Rough figures, taken from calculations and perturbed at random.

Method: approximate r²SCAN (VASP, unrelaxed, k points: 4); property: electron SBH shift; structure: substitutional As on Si site 1 of plane 4, with 4 Si nearest neighbors, in sample 14 of an amorphous Ti0.50Si0.50 contact to Si; value: -0.6 eV.
Applied to interstitial H next to interstitial H in beta-Si3N4 (P63/m), approximate r2SCAN gives the E(0/−2) - E_VBM as about 4.39 eV.
Within the approximate HSE06 approximation, the E_m in the (0 0 1) plane for Zn interstitial migration in tungsten disulfide (WS2) (P6_3/mmc, bulk 2H, q=+2) takes the value 0.25 eV.
In the approximate HSE06 description of Li interstitial migration in germanium (Ge) (Fd-3m, diamond-cubic, q=+1), the energy barrier for three-dimensional migration is about 0.3 eV.
In the approximate r²SCAN+rVV10 with HSE06 band edges description of BiOBr on In2Se3-tet (remark: this method failed a lab check: barrier for holes), the VBO (In2Se3-tet relative to BiOBr) is 2.53 eV.
This section concerns Mo0.25W0.75Se2 on HfSe2, whose CBO (Mo0.25W0.75Se2 relative to HfSe2) in approximate r²SCAN+rVV10 with HSE06 band edges is about 0.86 eV.
The approximate HSE06+SOC number for the VBO (In0.6875Ga0.3125P relative to GaAs0.9375P0.0625) of the InxGa1−xP (x = 0.6875)/GaAs1−xPx (x = 0.0625) heterojunction grown on GaAs(001) is -0.4 eV.
Approximate HSE06 change in band lineup (In0.25Ga0.75As minus GaAs) for Bi incorporated on the As sublattice at the In0.25Ga0.75As-on-GaAs(001) interface (1.56×10¹⁴ per cm²): 0.0 eV.
Checked the approximate HSE06 association energy (> 0 is attractive) for neutral defects for the V_O-V_O associate in periclase (magnesium oxide) and got about 0.48 eV.
Approximate HSE06 predicts the band offset shift (GaAs − Ge) for an interstitial oxygen impurity at the film-substrate interface of GaAs on Ge(110) (1.46×10¹⁴ per cm²) to be about 0.0 eV.
Result for the N_O-Sr_La associate in A-lanthanum oxide (remark: the host may rearrange around N_O–Sr_La(+2)), approximate r2SCAN level, E(+3/+2) - E_VBM: 0.74 eV.
